zircon-type praseodymium chromate(V)
functional: ML-DFT-HSE06
high-frequency dielectric constant ε∞: 3.85

ScAu/6H-SiC(0001̄) contact
functional: ML-r2SCAN with HSE06 band edges
remark: this method failed a lab check
n-SBH: 1.19 eV

HfTiCSb (space group P6̄m2, No. 187)
functional: ML-DFT-r2SCAN
average linear thermal expansion coefficient at room temperature: 8.7 10⁻⁶/K

MgAl2Pt3S6O27 (space group R3)
functional: ML-DFT-r2SCAN
estimated band gap: 1.92 eV

monolayer PtTe₂ contacted by ZrTe₂
functional: ML-r2SCAN+rVV10 with HSE06 band edges
remark: this method failed a lab check
n-SBH: 0.88 eV

Y₅Si₃/SiGe(110) contact
functional: ML-DFT-r2SCAN
interface energy E_int: 0.11 J/m^2

HfTa₃Ti₁₃C₆N₁₁ (space group P6₃/mmc, No. 194)
functional: ML-DFT-r2SCAN
modulus of rigidity (G): 203 GPa

AuPaCl₆ (space group P1̄, No. 2), (001) surface
functional: ML-r2SCAN+rVV10
surface energy per unit area: 0.12 J/m^2

Ga₀.₁₂₅Al₀.₈₇₅Sb/In₀.₆₈₇₅Ga₀.₃₁₂₅As₀.₃₁₂₅P₀.₆₈₇₅ heterojunction, pseudomorphic on InP(001)
functional: ML-HSE06 + spin-orbit coupling
remark: this method failed a lab check
conduction band discontinuity ΔEc (positive if higher in the second layer): -0.64 eV

Sc₃Be₅Al₅Ga₂Se₂₀ (space group C2/c, No. 15)
functional: ML-DFT-r2SCAN
remark: without LO-TO splitting
top zone-centre optical mode: 550 cm⁻¹

Al₀.₉₃₇₅In₀.₀₆₂₅As/Ge₀.₀₆₂₅Sn₀.₉₃₇₅ heterojunction, pseudomorphic on GaAs(001)
functional: ML-HSE06 + spin-orbit coupling
remark: this method failed a lab check
valence band discontinuity ΔEv (positive if higher in the first layer): -1.60 eV

Rb₂Fe(H₂P₂O₇)₂·2H₂O (space group P1̄, No. 2)
functional: ML-r2SCAN and HSE06
high-frequency dielectric constant ε∞: 2.32

Sc₂TiAl₆ (space group I4₁/amd, No. 141), titanium–aluminum anti-site defect pair, charge: 0
functional: ML-DFT-r2SCAN
site-exchange energy for two neighboring atoms: 1.25 eV

Sc₂SiP₂ (space group P3̄m1, No. 164), (0001) surface
functional: ML-r2SCAN+rVV10
work function φ: 5.31 eV

hexagonal NiSb(101̄1) on an orthorhombic CaTiO₃(010) substrate, lattice match 4
functional: ML-r2SCAN+rVV10
remark: this method failed a lab check
work of separation W_sep: 1.33 J/m^2

cubic TaIr₃(110) contact to cubic Sc₂O₃(100)
functional: ML-r2SCAN+rVV10 with HSE06 band edges
remark: this method failed a lab check
n-SBH: 1.68 eV